Compound & Space group & Functional & Size of the spin polarisation at Fermi level [%] \\
\hline
Eu6In2O & Fm-3m & ML-r2SCAN & 30.1 \\
Pd3Mn & Pmm2 & ML-r2SCAN & 0.5 \\